Rough figures, taken from calculations and perturbed at random

4H-SiC, nearest-neighbor pair of substitutional P on the Si sublattice and Mg on the Si site by approximate HSE06 -> charge-neutral pair binding energy 3.44 eV
β-Ga2O3 (C2/m), Ge substituting for Ga beside F on the O site by approximate HSE06 -> binding energy (positive if they attract) (between neutral defects) -0.23 eV
monoclinic HfO2, S on the O sublattice as a nearest neighbour of a single Cu interstitial by approximate HSE06 (remark: a level of S_O–Cu_i may be missing) -> energy gain upon S_O(0) + Cu_i(+1) → S_O–Cu_i(+1) 0.67 eV
monoclinic ZrO2, complex of F at an O site and F on the O site by approximate HSE06 -> binding energy (attraction positive) for F_O(0) + F_O(0) → F_O–F_O(0) 0.33 eV